Surrogate-model predictions for materials that may not exist (not simulated directly).

According to ML-r²SCAN + SOC, MnNa4F6 (R-3c) has a spin-splitting coefficient αVB of 0.000 eV Å.

At the ML-r²SCAN + SOC level, ReHfCsN4 (P-3) shows a spin-splitting coefficient αVB of 0.000 eV Å.

At the ML-r²SCAN + SOC level, Rb2Se2 (P63/mmc) shows a spin-splitting coefficient αVB of 0.000 eV Å.

At the ML-r²SCAN + SOC level, ordered Hg0.8Cd0.2Se (P321) shows a spin-splitting coefficient αVB of 0.260 eV Å.

According to ML-r²SCAN + SOC, CaSiP2 (I-42d) has a spin-splitting coefficient αVB of 0.083 eV Å.

According to ML-r²SCAN + SOC, LaPaSr2Sb4 (P2/m) has a spin-splitting coefficient αVB of 0.000 eV Å.

At the ML-r²SCAN + SOC level, CrSc2Hf12Ra3N22 (Pbca) shows a spin-splitting coefficient αVB of 0.000 eV Å.

At the ML-r²SCAN + SOC level, AgV4Tl2H2S10 (P4/mmm) shows a spin-splitting coefficient αVB of 0.000 eV Å.